ML-DFT-r2SCAN predicts that neutral v_Mg in MgBi₂O₅ in P2₁/c (in the magnesium-rich limit) has a defect formation energy of 8.25 eV. ML-DFT-r2SCAN gives neutral v_Pd in Pd₅B₂ in C2/c (in the palladium-rich limit) a defect formation energy of 1.62 eV.